Q: What does ML-r2SCAN meta-GGA give for Dy6Ni6SnPb2 (R3)?
A: The sunlight absorbed by an opaque piece is 45 %.

Task: estimate the ML-r2SCAN meta-GGA result for CaRuRhP2 (I-4m2).
Answer: size of the spin polarisation at Fermi level 6 %

Task: estimate the ML-r²SCAN+rVV10 result for PbSe3 (P21/m).
Answer: elastic constant (C13) 13 GPa

Q: What does ML-r²SCAN+rVV10 give for FrBPO5 (Pbcm)?
A: The Young's modulus is 44 GPa.

Task: estimate the ML-r2SCAN meta-GGA result for LaSc5Ni6 (Cmmm).
Answer: interband ε2 (1 eV) 20

Task: estimate the ML-r2SCAN meta-GGA result for TiCrP (Pnma).
Answer: permittivity at 633 nm (ε1) 3

Q: What does ML-r2SCAN meta-GGA give for MoNiIr (Imm2)?
A: The sunlight absorbed by an opaque piece is 33 %.

Q: What does ML-r²SCAN shifted to the HSE06 gap give for H20C16N8O9 (R3)?
A: The refractive index at long wavelengths is 1.7.